F-43m ZnS(100) on Fm-3m ScN(100) by ML-r²SCAN+rVV10 with HSE06 band edges => valence band offset of ZnS with respect to ScN -0.78 eV
interface between Ti3AlC2 and GaP(001) by ML-r²SCAN with HSE06 band edges (remark: this method failed a lab check) => n-type Schottky barrier 0.92 eV
orthorhombic Bi2GeO5(110) on top of cubic CoSi(110) by ML-r²SCAN+rVV10 (remark: this method failed a lab check) => work of separation (WoS) 1.53 J m⁻²
KNa2Ag3Cl6 (space group C2/m, No. 12) by ML-r²SCAN+rVV10 => effective mass of electrons 0.40 mₑ
Sr4La8ZnIn3Ga2Ag6 (space group R-3m, No. 166) by ML-r²SCAN => plasma frequency ωp 1.91 eV
BiTe3O6Cl (space group R-3, No. 148) by ML-r²SCAN => formation energy from the elements -1.07 eV atom⁻¹
MgHgTe2 (space group I-42d, No. 122) by ML-HSEsol (remark: without LO-TO splitting) => highest phonon wavenumber at q = 0 (without LO–TO splitting) 262 1/cm
MgTiF6 (space group P-1, No. 2) by ML-r²SCAN+U => bulk modulus B0 19.6 GPa
BiCuOTe (space group P4/nmm, No. 129), migration of the copper vacancy, ion charge: 1, path: the easiest by ML-r²SCAN on a learned potential's paths => barrier height for migration 0.21 eV
NaLu3O12 (space group P-4m2, No. 115) by ML-r²SCAN => bulk modulus B0 97 GPa
Ra5V4O15 (space group P-3m1, No. 164), interstitial oxygen, growth conditions giving the lowest defect formation energy by ML-r²SCAN with HSE06 band edges (remark: further charges may be stable) => defect formation energy at mid-gap 1.98 eV
HfRu on Si(111) by ML-r²SCAN with HSE06 band edges (remark: this method failed a lab check) => n-type Schottky barrier 0.41 eV